Machine-learning estimates, not calculations

rutile GeO2, As_Ge substitutional defect in the first coordination shell of a single In atom replacing Ge
functional: ML-estimated HSE06
remark: shallow levels aren't counted
+1/0 charge-state transition energy above the VBM: 0.07 eV

wurtzite GaN in P63mc, Re replacing a Ga atom paired with a Be interstitial
functional: estimated HSE06
remark: shallow levels aren't counted
E(+4/+3) − E_VBM: 0.62 eV

monoclinic HfO2 in P21/c, Mn_i defect next to one Ca atom in place of a host Hf atom
functional: ML-HSE06
remark: shallow levels aren't counted
transition level above valence band (-2/-3): 4.94 eV

3C-SiC, As_C substitutional defect in the first coordination shell of an interstitial Fe atom
functional: ML-predicted HSE06
remark: shallow levels aren't counted
+2/+1 charge-state transition energy above the VBM: 1.38 eV

anatase TiO2 in I41/amd, Cl_O-Nb_Ti pair
functional: ML-HSE06
remark: shallow levels aren't counted
+8/+4 level, VBM-referenced: 0.7 eV

α-Al2O3, interstitial Cu next to interstitial Cu
functional: ML-estimated HSE06
remark: shallow levels aren't counted
energy of the +5/+4 transition above the valence band top: 0.22 eV

diamond cubic Si in Fd-3m, Au on the Si site paired with Sn substituting for Si
functional: ML-estimated HSE06
remark: shallow levels aren't counted
thermodynamic charge transition level (+1/0) from the valence band: 0.26 eV

wurtzite AlN in P63mc, complex of As on the Al site and I in place of one N atom
functional: estimated HSE06
remark: shallow levels aren't counted
thermodynamic charge transition level (+2/+1) from the valence band: 3.58 eV

beta-Ga2O3, C on O's site next to K on Ga's site
functional: ML-estimated HSE06
remark: shallow levels aren't counted
thermodynamic +3/+2 level above the valence band: 1.67 eV

2H-MoS2 in P63/mmc, 1NN complex of a single Cl atom replacing S with a single Ga atom replacing Mo
functional: ML-predicted HSE06
remark: shallow levels aren't counted
0/-1 level, VBM-referenced: 0.05 eV